Crystal  Space group  Method  Ideal solar cell efficiency for a 0.5 μm thick absorber with direct absorption only [%]
NaBiWO4(SO4)  I-4  ML-r2SCAN shifted to the HSE06 gap + SOC  0
C14H14MnN10  P6322  ML-r2SCAN+rVV10 shifted to the HSE06 gap  1
CrIrSnO4  C2/c  ML-r2SCAN shifted to the HSE06 gap  19
Ca4TiN4  P-1  ML-r2SCAN shifted to the HSE06 gap  6